ML-r2SCAN gives NbO in contact with CdS(000-1) an interface energy of -1.27 J/m².
ML-r2SCAN gives Cr3Si in contact with Ga2AsP(001) an interface energy of 1.95 J/m².
ML-r2SCAN gives ZrCr2 in contact with BAs(110) an interface energy of 0.15 J/m².
ML-r2SCAN predicts that PtSi in contact with AlGaAs2(001) has an interface energy of 0.69 J/m².
ML-r2SCAN gives Au2Ga in contact with ZnS(001) an interface energy of 0.53 J/m².
ML-r2SCAN predicts that TiCu2Al on Si(110), with segregated Zr has an interface energy of 0.45 J/m².
ML-r2SCAN predicts that SrVO3 in contact with AlGaN2(0001) has an interface energy of -0.70 J/m².
ML-r2SCAN predicts that Nb3Ge in contact with AlSb(001) has an interface energy of 0.82 J/m².
ML-r2SCAN gives Rh2Si on InAs(001) an interface energy of 1.05 J/m².
ML-r2SCAN predicts that Ti2Cu3 on GaP(001) has an interface energy of -0.54 J/m².
ML-r2SCAN gives Au2Ga in contact with Si(111), with Al segregation an interface energy of 0.19 J/m².
ML-r2SCAN predicts that HfZn2 on AlGaN2(10-10) has an interface energy of -0.07 J/m².
ML-r2SCAN predicts that BeCu on CdS(0001) has an interface energy of 0.43 J/m².
ML-r2SCAN gives Mo3Ge in contact with SiGe(110) an interface energy of 1.26 J/m².
ML-r2SCAN gives AuGa2 in contact with In2AsP(110) an interface energy of 0.55 J/m².
ML-r2SCAN predicts that PdSb2 in contact with AlGaAs2(110) has an interface energy of 0.91 J/m².
ML-r2SCAN predicts that CaAg in contact with c-BN(110) has an interface energy of 2.90 J/m².
ML-r2SCAN gives ScB2 in contact with CdS(10-10) an interface energy of 0.15 J/m².
ML-r2SCAN predicts that VGe2 on SiGe(001) has an interface energy of 1.16 J/m².
ML-r2SCAN predicts that Ni2Si in contact with CdZnTe2(001) has an interface energy of 1.50 J/m².
ML-r2SCAN gives TiZn2 in contact with Si(001), with Be segregation an interface energy of 0.65 J/m².
ML-r2SCAN gives CoIn2 in contact with 3C-SiC(110) an interface energy of 2.10 J/m².
ML-r2SCAN gives RhGe on 3C-SiC(110) an interface energy of 1.89 J/m².
ML-r2SCAN predicts that ScGa2 in contact with α-Ga2O3(0001) has an interface energy of -1.66 J/m².